# Output of a DFT surrogate for possibly hypothetical materials (not first-principles results)

Calculations on lutetium oxide fluoride (LuOF) (P4/nmm) with ML-DFT (r2SCAN) yield a high-frequency dielectric constant ε∞ (r2SCAN) of 3.33.
Calculations on DyYBe₆P₆ (P2₁/c) with ML-DFT (r2SCAN) yield a high-frequency dielectric constant ε∞ (r2SCAN) of 11.5.
Calculations on FrMg₄Sb₃ (P4/mmm) with ML-DFT (r2SCAN) yield a high-frequency dielectric constant of 7.57.
With ML-r2SCANh, we obtain for Au₂B₄O₉ (C2/m) a high-frequency dielectric constant of 3.60.
With ML-hybrid DFT (HSE06), we obtain for Sr₃Al₂O₃(BO₃)₂ (P3̄m1) a high-frequency dielectric constant of 2.71.
With ML-DFT (r2SCAN), we obtain for P₃₀S₃O (Cmce) a high-frequency dielectric constant ε∞ (r2SCAN) of 7.26.
With ML-hybrid DFT (HSE06), we obtain for calcium niobium oxynitride (CaNbO₂N) (Ima2) a high-frequency dielectric constant of 6.14.
Calculations on Ba2Sb2O7 (P-1) with ML-HSE06, on the structure from r2SCAN yield a high-frequency dielectric constant of 3.19.